Formula; Method; Remark; Electron barrier [eV]
CdS(0001)–ZrOs2 interface; ML-r2SCAN with HSE06 band edges; this method failed a lab check; -0.37
SiGe(001)–Mo3Ge interface; ML-r2SCAN with HSE06 band edges; this method failed a lab check; 0.68
Ca5Si3 on α-Ga2O3(0001); ML-r2SCAN with HSE06 band edges; this method failed a lab check; 0.08
ZnO(000-1)–AuAl2 interface; ML-r2SCAN with HSE06 band edges; this method failed a lab check; 0.21
Ta3B4 on 6H-SiC(0001); ML-r2SCAN with HSE06 band edges; this method failed a lab check; 0.69
PtPb4 on F-terminated diamond(111); ML-r2SCAN with HSE06 band edges; this method failed a lab check; 0.73
Ag3In on Ge(110); ML-r2SCAN with HSE06 band edges; this method failed a lab check; 0.67
Ga2AsP(001)–RuB2 interface; ML-r2SCAN with HSE06 band edges; this method failed a lab check; 1.06
Ni3Si on SiGe(001); ML-r2SCAN with HSE06 band edges; this method failed a lab check; 0.70
Ni4B3 on Si(110), with segregated S; ML-r2SCAN with HSE06 band edges; this method failed a lab check; 0.33
AlAs(110)–ScGa interface; ML-r2SCAN with HSE06 band edges; this method failed a lab check; 0.55
GaSb(110)–TaRu interface; ML-r2SCAN with HSE06 band edges; this method failed a lab check; 0.34